Rough figures, taken from calculations and perturbed at random.

The approximate HSE06 functional places the transition level above valence band (+3/+1) for F on O's site next to a vacancy of O in Si2N2O (Cmc21) at about 1.0 eV.
The approximate HSE06 number for the metastable transition level below conduction band (+2/+1) of H_i-H_i in MgO is 2.1 eV.
Approximate HSE06 | C_O-H_i in corundum (Al2O3) (remark: C_O–H_i(+5) may not be converged; the host may rearrange around C_O–H_i(+5)) | metastable transition level below conduction band (+5/+4) | 6.25 eV
Result for Cl-doped Ti at 800 K, approximate r2SCAN level, free energy of segregation to grain boundaries: about -0.2 eV.
Based on approximate HSE06, the migration barrier (within the (0 0 1) plane) for F migration by the interstitial mechanism in SnO (P4/nmm, tetragonal, charge -1) is estimated at about 0.22 eV.
For a system consisting of substitutional B on the Ga site at the InAs/GaSb(001) interface (1.33×10¹⁴ per cm²), the approximate HSE06 segregation energy (from the interior of GaSb) is about 0.0 eV.
For a system consisting of Sc_Al-V_Al in AlN (remark: Sc_Al–v_Al can rearrange into a lower defect; v_Al can rearrange into a lower defect), the approximate HSE06 binding energy (positive if they attract) (Sc_Al(0) + v_Al(-3) → Sc_Al–v_Al(-3)) is about 0.31 eV.
For B substituting for Si in plane 3 (site 1, 4 Si neighbors) at the a-Ni0.50Si0.50/Si interface, sample 1, the segregation energy from the bulk expected from approximate HSE06 + spin-orbit coupling is -0.47 eV.
Question: For Ga in place of Ge or Si at the interface of Si0.5Ge0.5 on Si(110) (1.19×10¹⁴ per cm²) (remark: the alloy is an ordered stand-in), what is the energy relative to the main interface site (in place of Si, in the third atomic layer of Si) in approximate r2SCAN? Answer: 0.2 eV.
Method: approximate r2SCAN; property: segregation energy (from the interior of Si); structure: Pb in place of Ge or Si at the interface of Si0.75Ge0.25 on Si(110) (1.19×10¹⁴ per cm²) (remark: the alloy is an ordered stand-in); value: -0.1 eV.
[approximate HSE06] The binding energy (positive if they attract) (between neutral defects) for C_Si-Na_i in low quartz (SiO2) (remark: C_Si–Na_i can rearrange into a lower defect) is 2.4 eV.
Question: For Zn migration by the vacancy mechanism in Pt (Fm-3m, fcc, on Pt's site, paired with a vacancy of Pt), what is the migration barrier (in all three dimensions) in approximate r2SCAN? Answer: 1.14 eV.
System: Ni3B on 3C-SiC(110) (remark: this method failed its lab check); functional: approximate r2SCAN with HSE06 band edges; hole barrier: about 2.1 eV.
Turning to Si in place of Ge at the interface of GaAs on Ge(001) (0.78×10¹⁴ per cm²), the approximate r2SCAN segregation energy (from the interior of Ge) amounts to about -0.05 eV.
Next is Ru_i diffusion in monoclinic ZrO2 (P2_1/c, q = +4, unpaired electrons: 2), where approximate r2SCAN puts the upper bound on the migration barrier (in all three dimensions) at 3.1 eV.
The entry for Cd in place of Ga or In at the interface of In0.5Ga0.5P on GaAs(001) (1.56×10¹⁴ per cm²) records the approximate HSE06 energy relative to the main interface site (in place of Ga, in the second atomic layer of GaAs) as 0.0 eV.
Within approximate r2SCAN+rVV10, the work of separation for a film of SrCaSn(101) on PtS(110) comes to 2.01 J/m².
At the approximate r2SCAN with HSE06 band edges level, the hole barrier for an Y3Si5 contact to Si(100), with Mo segregation (remark: this method failed its lab check) is 0.75 eV.
